Surrogate-model predictions

| compound | method | remark | ideal work of separation [J/m^2] |
|---|---|---|---|
| P-6m2 WC(10-10) on I4/mcm Pt3Ge(101) | estimated r2SCAN+rVV10 | - | 3.44 |
| SrMoO4(001) on Cs2TeBr6(100) | estimated r2SCAN+rVV10 | - | 0.23 |
| AlGaAs2(001) [zincblende (100)] on RbF(100) | estimated r2SCAN+rVV10 | - | 0.55 |
| NbB(111) on cubic CuI(110) | estimated r2SCAN+rVV10 | this method failed a lab check: work of separation | 1.54 |
| Ta2Si(211) on BeO(11-20) | estimated r2SCAN+rVV10 | this method failed a lab check: work of separation | 0.82 |
| R-3c FeBO3(10-11) on Fm-3m Li3Sb(110) | estimated r2SCAN+rVV10 | - | 1.82 |
| RbSmO2(10-14) on MnTe(10-12) | estimated r2SCAN+rVV10 | - | 0.61 |
| Ti3AlN(100) on CaNb2O4(100) | estimated r2SCAN+rVV10 | this method failed a lab check: work of separation | 1.84 |